Estimates, from a fitted model

For each compound: ML-estimated formation enthalpy [eV/atom]; ML-estimated maximum zone-centre phonon frequency [cm⁻¹]; ML-estimated Debye temperature [K]; ML-estimated bulk modulus [GPa]; ML-estimated mean atomic volume [Å³]
BaPd$_{3}$O$_{4}$: -1.26, 585, 352, 149, 13.59
MgN6: 0.21, 2323, 390, 32.8, 13.28
Ru$_{3}$P: -0.32, 422, 336, 268, 13.28
Pt5Sb3: -0.40, 190, 193, 156, 18.45
scandium monochloride: -1.75, 286, 312, 38.0, 22.9
CsEu2H5Pb2O10: -1.78, 1806, 263, 63, 12.92
Sc2Al (I4/mcm): -0.44, 305, 419, 75, 21.3
EuMn$_{2}$: -0.05, 228, 239, 51, 20.1
Sb$_{2}$PtS$_{4}$: -0.36, 341, 194, 31.4, 22.7
CaSn$_{2}$: -0.51, 187, 230, 39.3, 29.1
Cu6AsSe5Cl: -0.24, 290, 226, 59, 19.60
MgTiAlO$_{4}$F: -3.37, 837, 686, 137, 10.73
Tm$_{2}$Ag$_{8}$Se$_{3}$O$_{16}$: -1.17, 829, 226, 78, 14.35
AlAs$_{2}$: -0.37, 365, 341, 63, 21.1
Dy$_{6}$MoO$_{12}$: -3.54, 772, 405, 151, 13.53
Sm$_{2}$PS: -2.09, 268, 302, 81, 23.6
Sr$_{2}$BaH$_{6}$: -0.61, 1116, 306, 35.4, 15.96
CeTi: -0.04, 185, 181, 44.9, 25.4
YPd2 (I4/mmm): -0.84, 225, 266, 126, 18.32
Na$_{6}$CaPbO$_{6}$: -1.77, 535, 400, 62, 14.03
CeSi$_{2}$S$_{6}$ (C2/m, monoclinic): -1.30, 594, 271, 35.5, 23.4
Cs$_{2}$Ge$_{3}$PtO$_{9}$: -1.76, 856, 318, 72, 16.18
LaOs: -0.13, 238, 167, 99, 23.8
calcium monochloride: -2.10, 211, 291, 32.5, 25.9